# Approximate values from a learned model (not first-principles results)

- ordered Mg₀.₇₅Cd₀.₂₅Se [I-42m], arsenic at the selenium position: an ML model of the study of a defect (r²SCAN+rVV10, against HSE06's band edges) (remark: further charges may be stable) defect formation energy for a midgap Fermi level, minimized over the allowed atomic chemical potentials 1.49 eV